Estimated by a model fitted to DFT

formula, method, remark, result
Pb (111) bonded to YSi (010), ML-predicted r2SCAN+rVV10, "this method has passed no lab check, and failed one on pairs that react", ideal work of separation (W_sep) 1.4 J/m²
AgMg (110) bonded to SnO2 (101), ML-predicted r2SCAN+rVV10, this method failed a lab check: a work of adhesion's change between two substrates, ideal work of separation (W_sep) 2.6 J/m²
tetragonal MoSi2 (101)/rhombohedral AgScO2 (0001) interface, ML-predicted r2SCAN+rVV10, this method failed a lab check: work of separation, separation work 2.1 J/m²
Pm-3n W(111) on P-3m1 Ac2O3(0001), ML-predicted r2SCAN+rVV10, this method failed a lab check: work of separation, separation work 2.8 J/m²
P-3m1 Sb2Te(0001) on P-3m1 CaI2(0001), ML-predicted r2SCAN+rVV10, this method failed a lab check: work of separation, separation work 0.2 J/m²
L12 TmIn3 (110)/TiSi2 (001) [Cmcm] interface, ML-predicted r2SCAN+rVV10, -, separation work 1.9 J/m²
hexagonal Re (0001)/cubic Cs2GeF6 (111) interface, ML-predicted r2SCAN+rVV10, this method failed a lab check: work of separation, separation work 0.3 J/m²
hexagonal Ru7B3 (10-10)/orthorhombic HfSi (001) interface, ML-predicted r2SCAN+rVV10, -, separation work 4 J/m²
Im-3m Ta(110) on R-3 Pd20Te7(11-20), ML-predicted r2SCAN+rVV10, -, separation work 4.1 J/m²
Fm-3m InTe(110) on Fddd TiGe2(010), ML-predicted r2SCAN+rVV10, -, separation work 1.3 J/m²
Pm-3m KMgF3(100) on Fm-3m CdF2(110), ML-predicted r2SCAN+rVV10, -, separation work 0.9 J/m²
P63/mmc Ti2AlC(0001) on P63/mmc Tl(0001), ML-predicted r2SCAN+rVV10, -, separation work 2.4 J/m²
hexagonal Tc (0001)/orthorhombic ScGe (001) interface, ML-predicted r2SCAN+rVV10, -, separation work 3.2 J/m²
orthorhombic ZrSi (001)/tetragonal Mo2B (101) interface, ML-predicted r2SCAN+rVV10, -, separation work 4.5 J/m²
P63/mmc Ti2AlC(0001) on P6/mmm LaGa2(10-11), ML-predicted r2SCAN+rVV10, -, separation work 3 J/m²
A15 Cr3Si (100)/β-BiF3 (010) interface, ML-predicted r2SCAN+rVV10, this method failed a lab check: work of separation, separation work 1.3 J/m²
Cmcm Y3Ge4(001) on P-6m2 WN(10-10), ML-predicted r2SCAN+rVV10, -, separation work 1.8 J/m²
rutile-type IrO2 (100)/cubic Ir3Ge7 (110) interface, ML-predicted r2SCAN+rVV10, -, separation work 2.4 J/m²
hexagonal AuSn (10-10)/B1 LiF (100) interface, ML-predicted r2SCAN+rVV10, this method failed a lab check: work of separation, separation work 0.3 J/m²
cubic ZrB12 (100)/rhombohedral NaRhO2 (0001) interface, ML-predicted r2SCAN+rVV10, this method failed a lab check: work of separation, separation work 1.1 J/m²
Fm-3m Rb2TeCl6(110) on Fm-3m Cs2PbCl6(110), ML-predicted r2SCAN+rVV10, -, separation work 0.3 J/m²
MgCu2-type ScNi2 (100)/trigonal TiSe2 (0001) interface, ML-predicted r2SCAN+rVV10, -, separation work 2 J/m²
Pm-3m Fe4N(100) on P4/nmm CuMnAs(100), ML-predicted r2SCAN+rVV10, -, separation work 3.3 J/m²
NaCl-type GdSb (100)/hexagonal Hf2S (10-10) interface, ML-predicted r2SCAN+rVV10, -, separation work 2.1 J/m²